Surrogate-model predictions for real and hypothetical materials

[ML-r2SCAN+U] Cr2NiO7 [P63]: hole eff. mass = 9.9 m_0